Surrogate-model predictions

According to ML-estimated HSE06, the nearest-neighbour configuration of an extra N atom between lattice sites and the Na_Ga substitutional defect in wurtzite GaN has a binding energy (positive if they attract) (Na_Ga(0) + N_i(+1) → Na_Ga–N_i(+1)) of 2.88 eV.
At the ML-predicted HSE06 level, a complex of the As_Si substitutional defect and an interstitial Cu atom at nearest-neighbour separation in 4H-SiC [P63mc] shows a complex binding energy with E_F at mid-gap of -0.44 eV.
At the ML-HSE06 level, substitutional phosphorus on the aluminum sublattice beside a C_Al substitution in α-Al2O3 shows a charge-conserving binding energy for C_Al(-3) + P_Al(-4) → C_Al–P_Al(-7) of 1.42 eV.
At the ML-HSE06 level, interstitial F paired with Si at a site normally held by Hf at nearest-neighbour distance in polar orthorhombic HfO2 [Pca21] shows a binding energy of the 0 complex of 0.88 eV.